Predictions of a model fitted to DFT

B18S21N4 (space group R32, rhombohedral)
functional: ML-r²SCAN, quasi-harmonic to first order
mean linear thermal expansion coefficient at 300 K from r2SCAN: 7.4 ×10⁻⁶ K⁻¹

Ba6AuN2 (space group C2/m, monoclinic)
functional: ML-r²SCAN
αV/3 at 300 K: 17.2 ×10⁻⁶ K⁻¹